{"formula": "film of TiSb on 4H-SiC(0001)", "xc": "ML-r2SCAN", "γ_int [J m-2]": 1.53}
{"formula": "Y2Au on F-terminated diamond(111)", "xc": "ML-r2SCAN", "γ_int [J m-2]": -5.52}
{"formula": "ScGe on AlP(110)", "xc": "ML-r2SCAN", "γ_int [J m-2]": -0.11}
{"formula": "film of GdB₆ on AlN(101̄0)", "xc": "ML-r2SCAN", "γ_int [J m-2]": 2.25}
{"formula": "GdB6 on AlGaSb2(110)", "xc": "ML-r2SCAN", "γ_int [J m-2]": 0.93}
{"formula": "film of Ti₂N on Si(110), with As segregation", "xc": "ML-r2SCAN", "γ_int [J m-2]": 0.85}
{"formula": "film of Ta₂Ni on InAlAs₂(001)", "xc": "ML-r2SCAN", "γ_int [J m-2]": 0.74}
{"formula": "NiP on Ge(001)", "xc": "ML-r2SCAN", "γ_int [J m-2]": 1.09}
{"formula": "film of V₂B₃ on GaN(0001̄)", "xc": "ML-r2SCAN", "γ_int [J m-2]": 2.25}
{"formula": "film of PdGe on ZnO(0001)", "xc": "ML-r2SCAN", "γ_int [J m-2]": 1.28}
{"formula": "ZrGe on SiGe(001)", "xc": "ML-r2SCAN", "γ_int [J m-2]": 1.23}
{"formula": "film of VPd₂ on β-Ga₂O₃(010)", "xc": "ML-r2SCAN", "γ_int [J m-2]": 1.13}
{"formula": "MgAu on Si(111), with segregated Se", "xc": "ML-r2SCAN", "γ_int [J m-2]": 0.55}
{"formula": "film of NbH₂ on GaAs(100)", "xc": "ML-r2SCAN", "γ_int [J m-2]": 1.05}
{"formula": "film of AuZn on ZnO(101̄0)", "xc": "ML-r2SCAN", "γ_int [J m-2]": 0.74}
{"formula": "film of Sn on diamond(100)", "xc": "ML-r2SCAN", "γ_int [J m-2]": 4.16}
{"formula": "film of ScB₃ on ZnO(101̄0)", "xc": "ML-r2SCAN", "γ_int [J m-2]": -2.07}
{"formula": "film of NiGa on Si(111), with Zn segregation", "xc": "ML-r2SCAN", "γ_int [J m-2]": 0.46}
{"formula": "film of HfNi₂Si₂ on β-Ga₂O₃(100)", "xc": "ML-r2SCAN", "γ_int [J m-2]": -0.63}
{"formula": "film of α-FeSi₂ on GaAs(100)", "xc": "ML-r2SCAN", "γ_int [J m-2]": 1.88}
{"formula": "film of NbH₂ on ZnO(101̄0)", "xc": "ML-r2SCAN", "γ_int [J m-2]": 0.03}
{"formula": "film of Rh₂P on diamond(100)", "xc": "ML-r2SCAN", "γ_int [J m-2]": 4.36}
{"formula": "film of ErZn₁₂ on InP(110)", "xc": "ML-r2SCAN", "γ_int [J m-2]": 0.62}
{"formula": "film of Pd₂Ga on O-terminated diamond(110)", "xc": "ML-r2SCAN", "γ_int [J m-2]": 2.00}